Surrogate-model predictions

Compound & Functional & Remark & Result \\
\hline
HoTl(111)/ZnTiO₃(0001) interface & ML-estimated r2SCAN+rVV10 & this method failed a lab check: work of separation & interface separation energy 2.69 J/m² \\
NiSi(011)/MgGeN₂(100) interface & ML-estimated r2SCAN+rVV10 & this method failed a lab check: work of separation & interface separation energy 3.01 J/m² \\
PdTe(101̄0)/BiInO₃(100) interface & ML-estimated r2SCAN+rVV10 & this method failed a lab check: work of separation & interface separation energy 0.56 J/m² \\
Ag₂F(101̄0)/TaO₂(101) interface & ML-estimated r2SCAN+rVV10 & - & interface separation energy 2.01 J/m² \\
Pd₄S(100)/YPt₃(111) interface & ML-estimated r2SCAN+rVV10 & - & interface separation energy 3.48 J/m² \\
Pm-3m CoGa(111) on Fd-3m LaNi2(110) & ML-estimated r2SCAN+rVV10 & - & interface separation energy 3.77 J/m² \\
TiN(001)/TiSi₂(010) (C49 type) & ML-estimated r2SCAN+rVV10 & this method has passed no lab check, and failed one on pairs that react & work of interfacial separation per unit area 2 J/m² \\
Cmcm DyCl3(001) on P4/nmm LaCuOS(102) & ML-estimated r2SCAN+rVV10 & - & interface separation energy 0.58 J/m² \\
PdCoO₂(011̄5)/SrTl(111) interface & ML-estimated r2SCAN+rVV10 & - & interface separation energy 2.49 J/m² \\
cubic C(110)/BaNiF₆(101̄0) interface & ML-estimated r2SCAN+rVV10 & - & interface separation energy 0.9 J/m² \\
P63mc AlN(11-20) on Fm-3m Rb2S(111) & ML-estimated r2SCAN+rVV10 & - & interface separation energy 0.28 J/m² \\
GaAs(110)/Cu₂ZnGeSe₄(103) interface & ML-estimated r2SCAN+rVV10 & - & interface separation energy 0.67 J/m² \\